Surrogate-model predictions

Compound	Theory	Remark	Work of interfacial separation [J/m2]
P4/mmm MnGa(001) covered by P6/mmm YSi2(10-11)	estimated r2SCAN+rVV10	-	2.86
I-42d ZnGeP2(100) covered by Fm-3m Pd(100)	estimated r2SCAN+rVV10	this method failed a lab check: work of separation	3.12
P-3m1 SnSe2(0001) covered by Fd-3m LuIr2(111)	estimated r2SCAN+rVV10	this method failed a lab check: work of separation	3.01
P63/mmc Ru(0001) covered by P63/mmc Zn(10-10)	estimated r2SCAN+rVV10	-	4.05